crystal  symmetry  theory  reflectance (450 nm) [%]
Al2 Se1 Zr4  I4mm  ML-r²SCAN  48.4